Estimates for ideal, clean interfaces

surrogate r²SCAN+rVV10 gives Pm3̄m Po(100)/I4₁/amd HfSiO₄(110) (remark: this method failed a lab check: work of separation) a work of separation of 0.39 J/m^2.
surrogate r²SCAN+rVV10 predicts that P6/mmm SrAg₅(0001)/R3̄c InF₃(0001) (remark: this method failed a lab check: work of separation) has a work of separation of 1.62 J/m^2.
surrogate r²SCAN+rVV10 predicts that P6₃/mcm Ta₅N₆(0001)/C2/c ZnSiO₃(100) (remark: this method failed a lab check: work of separation) has a work of separation of 3.58 J/m^2.
surrogate r²SCAN+rVV10 predicts that Im3̄m K(100)/P6₃/mmc TaS₂(0001) has a work of separation of 1.55 J/m^2.
surrogate r²SCAN+rVV10 gives P6/mmm CoSn(10-10) on R-3m GaGeTe(0001) (remark: this method failed a lab check: work of separation) a work of separation of 0.75 J/m^2.
surrogate r²SCAN+rVV10 predicts that Pa3̄ MgSe₂(110)/Fm3̄m Mg₂Sn(110) has a work of separation of 1.57 J/m^2.
surrogate r²SCAN+rVV10 predicts that Pnma YF₃(101)/P3̄m1 MgBr₂(0001) has a work of separation of 0.18 J/m^2.
surrogate r²SCAN+rVV10 predicts that P4/mbm Hf3Si2(111) on Cmcm SrSn(001) has a work of separation of 1.73 J/m^2.